Estimated by a model fitted to DFT

According to estimated r2SCAN+rVV10, Pm-3m NbO (100) grown on P-3m1 PdTe2 (0001) has a W_sep of 2.21 J m-2.